Estimated by a model fitted to DFT

We ran estimated r2SCAN+rVV10 on hexagonal WB2 (0001) with a cubic Cr (100) overlayer and found that its W_sep is 4.48 J/m2.
When tetragonal SnO2 (100) with a rhombohedral RhF3 (01-12) overlayer is calculated with estimated r2SCAN+rVV10, the W_sep is 1.54 J/m2.